* Sc3AgN (I4/mcm), (213) surface: ML-DFT (r2SCAN) work function 3.1 eV
* AlP/Al0.875Ga0.125As interface on a (110) GaAs substrate: ML-HSE06 with spin–orbit coupling (remark: this method failed a lab check) hole barrier from the first layer into the second -0.4 eV
* Ra2EuSi4P2Ru6 (Cmmm): ML-DFT (r2SCAN) shear modulus 50 GPa
* K3PbCd2Br9 (P-3m1): ML-r²SCAN+rVV10 formation energy -1.4 eV per atom